LuAgGe (P-62m), (11-21) surface by ML-RPBE → RPBE-calculated sulfur adsorption energy ΔE_S* -2.20 eV
interface of Ba₀.₅Ca₀.₅Hf₀.₂₅Sn₀.₇₅O₃ with Pb₀.₅Ba₀.₅TiO₃, (001) orientation, at the in-plane lattice constant of KTa₀.₇₅Sb₀.₂₅O₃ by an ML model of a dielectric-dependent hybrid + spin-orbit coupling (remark: this method failed a lab check) → CBO (second layer − the first layer) -1.14 eV
FrAsTa₂O₈ (P3̄, no. 147) by ML-r2SCAN → effective mass of holes 5.9 mₑ
amorphous Al54As46 oxynitride with 5% N by ML-r2SCAN (remark: a learned potential made the glass) → formation energy per atom -2.51 eV/atom
film of tetragonal BaCu₂O₂ (100) on tetragonal CaO₂ (001) by ML-r²SCAN+rVV10 with HSE06 band edges → VBO (film − the substrate) 1.85 eV
interface of PbTi₀.₇₅Zr₀.₂₅O₃ with LaSc₀.₅Al₀.₅O₃, (001) orientation, at the in-plane lattice constant of PrScO₃ by an ML model of a dielectric-dependent hybrid + spin-orbit coupling (remark: this method failed a lab check) → CBO (second layer − the first layer) 2.77 eV
Sr₁₂Au₆Al (Im3̄, no. 204) by ML-r2SCAN → bulk modulus K 24.7 GPa
Zn0.4375Mg0.5625Se/Cd0.1875Mg0.8125Se0.75Te0.25 on AlP0.25Sb0.75(001) by ML-HSE06 + spin-orbit coupling (remark: this method failed a lab check) → CBO (second layer − the first layer) 0.05 eV
Sn2ZnRhO6 (C2) by ML-r2SCAN → effective mass of holes 4.7 mₑ
AgCuCdSiS₄ (I4̄, no. 82), In_Cd center by ML-HSE06 (remark: further charges may be stable) → charge-state transition level (+1/0) referenced to the VBM 1.79 eV
Ni₂SbSe₂ homobilayer by ML-r²SCAN+rVV10 (remark: this method failed a lab check) → work of separation 0.492 J/m²
Y₅AlSi₆O₂₁ (Pna2₁, no. 33) by ML-r2SCAN (remark: without LO-TO splitting) → highest phonon wavenumber at q = 0 (without LO–TO splitting) 1130 cm^-1
InHf3S6 (P-31m), (0001) surface by ML-r²SCAN+rVV10 → vacuum work function 4.01 eV
CeNbO4 (P21/c) by ML-HSE06 → ε_∞ 4.65
CaLa2Mg3Ga2O10 (Pnma) by ML-r2SCAN → conduction-band effective mass 0.51 mₑ
KAgSeO4 (P31c), Ag on K's site by ML-HSE06 (remark: further charges may be stable) → charge-state transition level (+1/0) referenced to the VBM 0.65 eV